Surrogate-model predictions

ML-r2SCAN run on SiC (P63mc), I_Si bound to a nearest-neighbour Si vacancy in the -1 charge state, 4H finished: migration energy = 4.78 eV